SrGaAgSn$_2$ in C2/m was studied in ML-r2SCAN, where its imaginary part of the dielectric constant due to interband transitions at 0.5 eV equals 43.9.